The numbers that follow are not calculations or measurements: all are machine-learned estimates of what the specified method would give. Some random noise has been added.

Our ML-predicted HSE06 estimate of the binding energy (separated minus paired, all defects neutral) for the first-neighbour pair formed by interstitial Cl and Br occupying one S site in MoS2 (P63/mmc) is 0.8 eV.
The solute segregation energy (energy with the dopant at its preferred interface site less that with it in the semiconductor) that ML-predicted r2SCAN assigns to the Fe_i defect sitting between the V4As3 (relaxed from COD 1527137) film and the Si(111) surface (remark: an idealized interface) is about -2.1 eV.
As for the 1NN complex of one Bi atom in place of a host Si atom with Fe occupying one Ge site in SiGe, ordered as zinc blende (the real alloy is random) (remark: all defects neutral), the pair binding energy with ML-predicted HSE06 comes out at 1.6 eV.
Note that the ML-predicted r2SCAN minimum segregation energy (interface minus semiconductor interior, at the most favourable site) for the As-on-Ge substitution where ZrN (rock salt) meets Ge(001) (remark: an idealized interface) is -1.3 eV.
ML-predicted HSE06 | the 1NN complex of Sb at a site normally held by S with an extra Pd atom between lattice sites in MoS2 (P63/mmc) | pair binding strength (energy by which the neutral pair lies below its separate neutral constituents) | 1.02 eV
The table lists the ML-predicted HSE06 binding energy (energy released when two neutral defects form a neutral pair) for In occupying one Si site and the Mn_i defect side by side in SiGe as about 0.95 eV.
This section concerns the nearest-neighbour pair of one Hf atom in an interstitial position and Be occupying one Si site in SiGe, ordered as zinc blende (the real alloy is random), whose binding energy (separated minus paired, all defects neutral) in ML-predicted HSE06 is 2.3 eV.
Turning to a pair of adjacent defects in La2O3 (P-3m1) comprising one Sn atom in place of a host La atom and an interstitial O atom, the ML-predicted HSE06 pair binding energy (energy of the isolated neutral defects minus that of the neutral pair) amounts to about 4.0 eV.
Evaluating the binding energy (drop in energy from two distant neutral defects to one neutral pair) for a single Li interstitial and interstitial Zr in adjacent positions in the CeO2 (Fm-3m) lattice with ML-predicted HSE06 gives about 1.0 eV.
The ML-predicted HSE06 sequential binding energy (energy with which the preformed neutral cluster holds one further neutral interstitial) for interstitial Co bound to a dopant-vacancy complex of composition In3V in silicon is 1.78 eV.
Our ML-predicted r2SCAN+rVV10 estimate of the work of separation for Tl(0001) on anti-rutile-type Ti2N(110) with 1.1e15 atoms/cm² of Ti between them (remark: this method has passed no lab check, and failed one on pairs that react) is 2.7 J/m².
At the ML-predicted r2SCAN+rVV10 level, the interfacial work of separation for La(111) bonded to Hf-ended HfB2(0001) (aluminium diboride structure) with 3.9e14 atoms/cm² of P in between (remark: this method has passed no lab check, and failed one on pairs that react) is about 3.2 J/m².
For a system consisting of W(110) in contact with fluorite-type CaF2(111) across an interface containing 0.82 ML of S (remark: this method failed a lab check: a work of adhesion's change between two substrates), the ML-predicted r2SCAN+rVV10 interfacial work of separation is 0.34 J/m2.
Method: ML-predicted r2SCAN; property: dopant segregation energy; structure: the S-on-Ge substitution at the plane of contact between Er3Si5 and Ge(001) (remark: an idealized interface); value: -4.0 eV.
ML-predicted HSE06 predicts the neutral binding energy (referenced to the two isolated neutral defects, positive if pairing is favoured) for one Pd atom in place of a host Mo atom and substitutional N on the S site in adjacent positions in the bulk 2H-MoS2 lattice to be 0.44 eV.
Entry for the Pb(111)/B-ended ZrB2(0001) (aluminium diboride structure) stack with 0.71 ML of B between the layers (remark: this method has passed no lab check, and failed one on pairs that react): ML-predicted r2SCAN+rVV10 relaxed work of separation (cost per unit area of detaching the film, with the impurity on the more favourable face) = about 1.0 J/m².
